Rough figures, taken from calculations and perturbed at random

At the approximate HSE06 level, a fluorine atom occupying an oxygen site next to a Ti_Hf substitution in HfO2 in Pca21 shows a fixed-charge binding energy (q = +2) of 0.13 eV.